Estimates, from a fitted model

The room-temperature ML-estimated band gap E_g of SrInCu3S4 comes to 1.64 eV. The room-temperature ML-estimated band gap E_g of Cu0.05Cs0.95Cd4In5Se12 comes to 1.89 eV. The room-temperature ML-estimated band gap E_g of SiGeTe3 [#162] comes to 1.11 eV. The room-temperature ML-estimated band gap E_g of Cs3Sb0.33Bi1.67Cl9 comes to 2.85 eV. The room-temperature ML-estimated band gap E_g of In0.2Yb0.8AgO2 comes to 3.60 eV. The room-temperature ML-estimated band gap E_g of YBiRuClO4 comes to 0.16 eV. The room-temperature ML-estimated band gap E_g of Pb0.9Ag0.1Se comes to 0.03 eV. The room-temperature ML-estimated band gap E_g of SrCdSiS2Se2 comes to 3.15 eV. The room-temperature ML-estimated band gap E_g of Pb0.99Sr0.01TiO3 comes to 3.72 eV. The room-temperature ML-estimated band gap E_g of CuGe2O5 comes to 3.61 eV. The room-temperature ML-estimated band gap E_g of ZrTe0.8Se1.2 comes to 0.37 eV. The room-temperature ML-estimated band gap E_g of Li3Be2In3Te8 comes to 2.12 eV.